Rough figures, taken from calculations and perturbed at random.

Approximate PBE0 puts the association energy (positive = bound) for C_Si^+ + Ge_Si^0 → (C_Si–Ge_Si)^+ for C on Si's site next to Ge on Si's site in β-Si3N4 (P63/m) at about 0.5 eV.
The short answer is that the approximate DFT (r2SCAN) interface segregation energy with respect to a bulk-like site in In0.5Ga0.5As for Zn substituting for Ga or In at the In0.5Ga0.5As/InP(001) interface (2D concentration of 0.72×10¹⁴ atoms per cm²) is about 0.00 eV.
System: P_Ge or P_Si at the Ge/Si0.25Ge0.75(001) heterointerface (2D concentration of 1.59×10¹⁴ atoms per cm²) (remark: the alloy is an ordered stand-in); functional: approximate hybrid DFT (HSE06); dopant energy in bulk Ge relative to bulk Si0.25Ge0.75: -0.02 eV.
The conduction band offset of BaAgP with respect to BaZnOS obtained with approximate r2SCAN+rVV10 with HSE06 band edges for the BaAgP(10-10)/BaZnOS(010) heterojunction is about 0.55 eV.
The short answer is that the approximate hybrid DFT (HSE06) interface segregation energy with respect to a bulk-like site in AlAs for P_As at the AlAs/GaAs(001) interface (2D concentration of 1.56×10¹⁴ atoms per cm²) is 0.01 eV.
The association energy (positive = bound) for N_As^0 + Te_As^+ → (N_As–Te_As)^+ obtained with approximate hybrid DFT (HSE06) for a Te–N defect pair (Te_As–N_As) in ZB GaAs is 0.08 eV.
The conduction band offset of GeBi2Te4 with respect to Sb2Te2Se that approximate r2SCAN+rVV10 with HSE06 band edges assigns to GeBi2Te4 on Sb2Te2Se is about -0.2 eV.
Checked the approximate r2SCAN with HSE06 band edges Schottky barrier Φn for HfRu/Cd2SeTe(001) (remark: this method failed its lab check) and got about 0.26 eV.
In the approximate r2SCAN+rVV10 with HSE06 band edges description of the 2D heterostructure Bi2Se3/MoSe2 (remark: this method failed a lab check: barrier for holes), the valence band offset of MoSe2 with respect to Bi2Se3 is 0.7 eV.
The entry for Hf migration by the interstitial mechanism in YF3 (Pnma, orthorhombic, charge +4) (remark: The lowest form's or the saddle's largest moves, in the smaller cell and then in HSE06, add up to over 0.8 Å, so HSE06's value is less sure) records the approximate DFT (r2SCAN) upper bound to the energy barrier for migration in three dimensions as about 1.96 eV.
At the approximate hybrid DFT (HSE06) level, the metastable trap depth Ec − Et (−/2−) for a Si–Al defect pair (Si_N–Al_Si) in beta-Si3N4 is 2.3 eV.
